Rough figures, taken from calculations and perturbed at random.

Note that the approximate r2SCAN meta-GGA activation barrier for migration along the (0 1 0) plane (upper bound) for C migration by the vacancy mechanism in HfO2 (Pca21, polar orthorhombic, on O's site, paired with a vacancy of O, charge 0) is 2.21 eV.
We report the approximate r2SCAN meta-GGA GB segregation free energy for sodium in aluminum at 400 K as -0.85 eV.
According to approximate r2SCAN meta-GGA, the segregation energy at the most favourable site for antimony in tungsten at 400 K equals -2.24 eV.
We consider P vacancy in zinc-blende InP (F-43m), for which the approximate r2SCAN meta-GGA ε(3+/+) − E_v is about 0.2 eV.
System: migration of the tantalum interstitial in diamond-cubic Ge (Fd-3m, No. 227, singly positive, unpaired electrons: 2); functional: approximate r2SCAN meta-GGA; migration energy (E_m) for three-dimensional transport: 1.52 eV.
Q: What is the approximate PBE0 ε(-/2-) − E_v for Si on La's site next to a vacancy of O in hexagonal La2O3 (P-3m1)? A: about 4.84 eV.
The interface segregation energy E_seg with respect to bulk Ge for Ge on (111) Si with C substitution for either Ge or Si at the interface (1.95×10¹⁴ atoms/cm²), according to approximate r2SCAN meta-GGA, is about -0.2 eV.
Note on the Na impurity in HCP Co at T = 600 K: GB segregation free energy with approximate r2SCAN meta-GGA is about -0.9 eV.
The approximate HSE06 + SOC functional places the segregation energy ΔE_seg vs. bulk for a-Ti0.62(Si,Ge)0.38/Si0.5Ge0.5 (contact sample 1, dopant: B on Ge, plane 2, site 3, NN: 2 Ge, 2 Si) at -0.10 eV.
For reference, the approximate r²SCAN+rVV10 with HSE06 band edges CBO (film relative to the substrate) for the orthorhombic Na3AgO2(110)/tetragonal LaOCl(001) heterojunction is -0.33 eV.
For the monoclinic V2O5(001)/t-HfO2(101) heterojunction, we find the approximate r²SCAN+rVV10 with HSE06 band edges VBO (film relative to the substrate) to be about -1.46 eV.
The approximate r²SCAN+rVV10 with HSE06 band edges functional places the CBO (top layer relative to the bottom layer) for the MgI2/HfS2 vdW heterojunction at 1.98 eV.
Approximate r2SCAN meta-GGA migration energy (E_m) for three-dimensional transport for Fe migration by the interstitial mechanism in Y3Al5O12 (Ia-3d, garnet, charge +3, unpaired electrons: 5): about 0.9 eV.
Turning to Ge in place of Al or Ga at the interface of Al0.25Ga0.75N on GaN(0001) (2.85×10¹⁴ per cm²), the approximate HSE06 hybrid DFT E_seg (relative to bulk Al0.25Ga0.75N) amounts to -0.06 eV.
For reference, the approximate r2SCAN meta-GGA E_seg (relative to bulk Si0.5Ge0.5) for Ga in place of Ge or Si at the interface of Si0.5Ge0.5 on Si(110) (0.6×10¹⁴ per cm²) (remark: the alloy is an ordered stand-in) is about 0.0 eV.
For a Σ = 9 (221) CSL boundary in copper containing an interstitial C atom at site 1, O in place of the loosely packed host atom and S in place of the tightly packed one, the segregation energy normalised per defect at the approximate r2SCAN meta-GGA level of theory is -0.7 eV.
System: a nitrogen–silicon defect pair (N_i–Si_Hf) in monoclinic HfO2 (P2_1/c, No. 14); functional: approximate HSE06 hybrid DFT; metastable E_c − ε(4+/3+): 5.68 eV.
